ML-r²SCAN + SOC predicts that Li$_3$Y$_5$Te$_7$Se$_2$ (#36) has a k-linear spin-splitting coefficient of the valence band of 0.1124 eV Å.
ML-r²SCAN + SOC gives CdZnS$_2$ (#122) a k-linear spin-splitting coefficient of the valence band of 0.0616 eV Å.
ML-r²SCAN + SOC gives KAcSiSe4 (P21/m) a k-linear spin-splitting coefficient of the valence band of 0.0000 eV Å.
ML-r²SCAN + SOC gives Rb$_2$LiYBr$_6$ (#225) a k-linear spin-splitting coefficient of the valence band of 0.0000 eV Å.